## BiMnSe (C2/m)
ML-r2SCAN+rVV10 results
interband part of Im ε(ω) at a photon energy of 5 eV: 7.78

## MnPd₂Sn₃ (P4/mmm, tetragonal)
ML-r2SCAN meta-GGA results
spin polarization ratio at the Fermi energy (absolute value): 0.5 %